Rough figures, taken from calculations and perturbed at random

approximate r2SCAN gives diffusing Sb interstitials [+5] in GeO2 (rutile) a migration barrier (along [0 1 0]) of 3.04 eV. approximate r2SCAN predicts that migration of interstitial He in Y2O3 (space group Ia-3) (bixbyite, charge 0) has an activation energy for migration (in all three dimensions) of 0.73 eV. approximate r2SCAN predicts that vacancy-mediated N_O (V_O partner) in the -1 charge state in bixbyite Sc2O3 has a migration barrier (in all three dimensions) of 2.97 eV. approximate HSE06 gives Co migration by the interstitial mechanism in Cu2O (space group Pn-3m) (cuprite, charge 0, unpaired electrons: 3) (remark: The search reached its limit of time before it had tried every likely hop, so a lower path is likelier than usual; Not every hop of the path was converged in the final supercell) a migration barrier (in all three dimensions) of 1.44 eV. approximate HSE06 gives Si-site N with an adjacent Si vacancy carrying total charge 0 in Si (diamond-cubic, unpaired electrons: 1) (remark: The program warned of excitonic_instability at the lowest form or on the highest hop, so an electronic state may not be the lowest) a migration barrier (in all three dimensions) of 2.97 eV. approximate r2SCAN gives interstitial N diffusion in GaAs (space group F-43m) (zinc-blende, charge -1) a long-range migration barrier (in all three dimensions) of 2.15 eV. approximate r2SCAN predicts that vacancy-mediated Mo diffusion in Ta (space group Im-3m) (bcc, on Ta's site, paired with a vacancy of Ta) has an activation energy for migration (in all three dimensions) of 1.7 eV. approximate r2SCAN predicts that interstitial Al in the +3 charge state in β-Ga2O3 has a migration enthalpy (along [0 0 1]) of 1.06 eV. approximate HSE06 gives Hf_int [+4] in BN (space group F-43m) (zinc-blende) a migration barrier (in all three dimensions) of 4.28 eV. approximate r2SCAN predicts that F migration by the interstitial mechanism in Ir (space group Fm-3m) (fcc) has a migration energy (in all three dimensions) of 1.96 eV. approximate r2SCAN gives P_int(-1) in BAs (zinc-blende) a migration energy (in all three dimensions) of 1.53 eV. approximate r2SCAN gives diffusing Co interstitials with charge +1 in AlAs (zinc-blende, unpaired electrons: 2) an energy barrier for diffusion (excluding formation) (in all three dimensions) of 0.59 eV.